holmium (Ho) (Fm3̄m, cubic), (111) facet by ML-r²SCAN -> mean of the two principal surface stresses (tension positive) 0.7 N/m
EuRh₃N (Pm3̄m, cubic) by ML-r²SCAN -> imaginary part of the interband dielectric function at 1.25 eV 23